Predictions of a model fitted to DFT for known or invented materials

Rh$_2$RuSi (Fm$\bar{3}$m), Ru–Si antisite pair, charge: 0 | ML-r2SCAN meta-GGA | total energy change on exchanging the positions of two nearby atoms 0.38 eV
MnFeGa2 (I4/mmm), (001) surface | ML-r2SCAN meta-GGA | workfunction 4.21 eV
rhombohedral Cs$_2$O(0001) on cubic CdSe(110) | ML-r2SCAN+rVV10 with HSE06 band edges | VBO (Cs$_2$O relative to CdSe) 1.48 eV
AgAl2SbS2 (I-4m2) | ML-r2SCANh | estimated band-gap energy 1.52 eV
Bi dissolved in Ti at 750 K | ML-r2SCAN meta-GGA | GB segregation free energy -0.38 eV
1L Bi$_2$Te$_3$ in contact with VS$_2$ | ML-r2SCAN+rVV10 | work of adhesion W$_{adh}$ for rigid separation 0.29 J m-2
NbMn$_6$Si$_6$ (P6/mmm) | ML-DFT (PBEsol) | electrical resistivity at 300 K 73 μΩ·cm
Si0.125Ge0.875/AlAs0.75Sb0.25 on AlAs0.8125P0.1875(001) | ML-HSE06 + SOC (remark: this method failed a lab check) | CBO (AlAs$_{0.75}$Sb$_{0.25}$ relative to Si$_{0.125}$Ge$_{0.875}$) -0.19 eV
Ac$_2$YScS$_6$ (P2$_1$/c) | ML-r2SCAN meta-GGA | effective mass of holes 0.95 m_0
InPO4 (Pban), (010) surface | ML-r2SCAN meta-GGA | surface energy per unit area 0.78 J m-2
amorphous Ni55Cu28Zn17 oxide | ML-r2SCAN with HSE06's shift (remark: a learned potential made the glass; this method failed a lab check) | estimated Tauc optical gap 3.23 eV
Rb$_2$LiLa(BO$_3$)$_2$ (P2$_1$/c) | ML-HSE06 hybrid DFT | estimated band-gap energy 5.70 eV
GaGe$_3$N$_5$ (P1) | ML-r2SCAN+rVV10, averaged at 300 K | ⟨m$_h$*⟩ 1.67 m_0
Cs$_{14}$CoRu$_7$F$_{44}$ (P1) | ML-HSE06 hybrid DFT | ε$_∞$ 2.32
Mg$_3$WO$_6$ (Ia$\bar{3}$) | ML-HSE06 hybrid DFT | estimated band-gap energy 4.65 eV
amorphous Sc0.7Mg0.3O0.82N0.35 on AlGaAs2 | ML-r2SCAN with hybrid band edges (remark: a learned potential made the glass; this method failed a lab check) | CBO (Sc$_{0.7}$Mg$_{0.3}$O$_{0.82}$N$_{0.35}$ relative to AlGaAs$_2$) 0.90 eV
TiV$_{12}$N$_3$(010) slab (P$\bar{1}$) | an ML model of the study of adsorption in HSE06+D4 (starting from r2SCAN's structures) | HSE06-D4 E$_{ad}$ of Cl -3.04 eV
CoGa$_3$/GaAs(110) | ML-r2SCAN meta-GGA | interfacial energy 0.94 J m-2
Pn-3m Cu2O(110) on I-42d CuGaSe2(101) | ML-r2SCAN+rVV10 with HSE06 band edges | VBO (Cu$_2$O relative to CuGaSe$_2$) 0.01 eV
ZrCo$_7$ (Fmmm), neutral vacancy on the Zr sublattice, under zirconium-rich conditions | ML-r2SCAN meta-GGA | E$_{form}$ 3.32 eV
ScVO$_2$Br$_2$(010) slab (Pmm2), from the bulk band edges | ML-HSE06 hybrid DFT | IP 7.14 eV
Cu$_2$Al$_2$TeSe$_3$ (C2), Br-for-Se substitution | ML-r2SCAN with HSE06 band edges (remark: further charges may be stable) | (0/-) charge transition level above the VBM 1.90 eV
Ge$_{0.96875}$Cu$_{0.03125}$/Si$_{0.65625}$Ge$_{0.28125}$Sn$_{0.0625}$ interface on a (001) Si substrate | ML-HSE06 + SOC (remark: this method failed a lab check) | VBO (Cu$_{0.03125}$Ge$_{0.96875}$ relative to Si$_{0.65625}$Ge$_{0.28125}$Sn$_{0.0625}$) 0.54 eV
Sc$_2$Ga$_3$P$_4$ (P6$_3$/mmc) | ML-r2SCAN meta-GGA | elastic shear modulus 58 GPa